{"formula": "interface of LaScO3 with BaxSr1−xTiO3 (x = 0.5), pseudomorphic on Ba0.5Pb0.5TiO3(001)", "xc": "an ML model of a dielectric-dependent hybrid with spin–orbit coupling", "remark": "this method failed a lab check", "valence band offset of LaScO3 with respect to Ba0.5Sr0.5TiO3 [eV]": -0.3}
{"formula": "BaSr3Pt", "sg": "Pmm2", "xc": "ML-r²SCAN+rVV10", "ΔHf [eV atom⁻¹]": -0.4}
{"formula": "MnS2(010) surface", "sg": "#58", "xc": "ML-r²SCAN", "surface formation energy [J m⁻²]": 0.4}
{"formula": "FPb", "sg": "P63/mmc", "xc": "ML-r²SCAN", "K0 [GPa]": 50}
{"formula": "LiCuZnGeO4", "sg": "#7", "xc": "ML-r²SCAN and HSE06", "total (electronic + ionic) dielectric constant": 8}
{"formula": "TiAg3Zn4", "sg": "#123", "xc": "ML-r²SCAN", "K0 [GPa]": 106}
{"formula": "MgGa4As4S", "sg": "R3m", "case": "(11-20) surface, from the bulk band edges", "xc": "ML-HSE06", "E_vac − E_VBM [eV]": 5.3}
{"formula": "Ir (111)/zinc blende-structured BP (110) stack", "xc": "ML-r²SCAN+rVV10 with HSE06 band edges", "electron barrier height [eV]": 1.4}
{"formula": "Hf3Si2 on ZnO(10-10)", "xc": "ML-r²SCAN with HSE06 band edges", "remark": "this method failed a lab check", "electron barrier height [eV]": -0.2}
{"formula": "Y4Ga2CN", "sg": "#164", "xc": "ML-r²SCAN", "G [GPa]": 51}
{"formula": "ErAs/CdSe (0001) interface", "xc": "ML-r²SCAN", "interfacial energy [J m⁻²]": -0.6}
{"formula": "ZnCoP2O7", "sg": "C2", "xc": "ML-HSE06", "ε∞": 3.0}
{"formula": "interface of InxAl1−xP (x = 0.3125) with MgS1−xSex (x = 0.3125), pseudomorphic on InP(110)", "xc": "ML-HSE06 with spin–orbit coupling", "remark": "this method failed a lab check", "conduction band offset of MgS0.6875Se0.3125 with respect to In0.3125Al0.6875P [eV]": 0.4}
{"formula": "chalcopyrite CuBS2 (101)/hexagonal InGaO3 (11-20) heterojunction", "xc": "ML-r²SCAN+rVV10 with HSE06 band edges", "valence band offset of CuBS2 with respect to InGaO3 [eV]": 2.1}
{"formula": "Cs5RbTe2Se11", "sg": "#2", "xc": "ML-DD-RSH-CAM with spin-orbit coupling", "predicted electronic band gap [eV]": 2.4}
{"formula": "I41/amd YSi2(001) on I41/amd HfSiO4(100)", "xc": "ML-r²SCAN+rVV10 with HSE06 band edges", "remark": "this method failed a lab check", "electron barrier height [eV]": 2.3}
{"formula": "Pd4ZnAs", "sg": "#62", "xc": "ML-r²SCAN, quasi-harmonic to first order", "mean linear thermal expansion coefficient at 300 K from r2SCAN [10⁻⁶/K]": 15}
{"formula": "LaNi3 on BP(110)", "xc": "ML-r²SCAN", "interfacial energy [J m⁻²]": 0.1}
{"formula": "Ru", "sg": "Fm-3m", "case": "dilute Cu solute", "xc": "ML-r²SCAN", "dissolution energy from the elemental solute [eV]": 0.8}
{"formula": "SrMgRh", "sg": "#129", "xc": "ML-r²SCAN", "ΔHf [eV atom⁻¹]": -0.3}
{"formula": "K12La9U3Te8S16", "sg": "R-3m", "case": "at 300 K", "xc": "ML-r²SCAN+rVV10", "isotopically pure lattice thermal conductivity [W/(m K)]": 2.0}
{"formula": "rhombohedral Ba3As2O8 (0001)/tetragonal HgCdTe2 (001) [zincblende (100)] interface", "xc": "ML-r²SCAN+rVV10", "remark": "this method failed a lab check", "work of interfacial separation [J m⁻²]": 0.3}
{"formula": "LaHgHf2N2", "sg": "P63/mmc", "case": "(10-10) surface", "xc": "ML-r²SCAN", "workfunction [eV]": 3.2}
{"formula": "TlCo7F16", "sg": "#5", "xc": "ML-r²SCAN+U", "ΔHf [eV atom⁻¹]": -2.3}